Surrogate-model predictions for known or invented materials (not simulated directly).

* ThSnO4 (thorium tin oxide) in P2/c: ML-HSEsol estimated band gap 5.03 eV
* Mg2NiF6 (magnesium nickel fluoride) in P42/mnm: ML-r2SCAN static permittivity 5.08